Machine-learning estimates, not calculations

When the B_Hf-C_Hf pair in HfO2 (Pca21) is calculated with surrogate HSE06, the binding energy (attraction positive) for B_Hf(+1) + C_Hf(+1) → B_Hf–C_Hf(+2) is 1.64 eV.
When an oxygen self-interstitial next to a vanadium interstitial in alpha-Al<sub>2</sub>O<sub>3</sub> (R-3c) is calculated with ML-HSE06 hybrid DFT, the E<sub>bind</sub> (neutral defects, energy released on pairing) is 4.87 eV.
We ran ML-predicted HSE06 on the Al_Si-Cl_i complex in silicon and found that its stabilization energy of the pair in Al_Si(-1) + Cl_i(+1) → Al_Si–Cl_i(0) is 1 eV.
When the Ag-on-C substitution directly beside P on the C sublattice in 4H-SiC is calculated with surrogate HSE06, the binding energy (positive if they attract) (Ag_C(-2) + P_C(+1) → Ag_C–P_C(-1)) is 0.8 eV.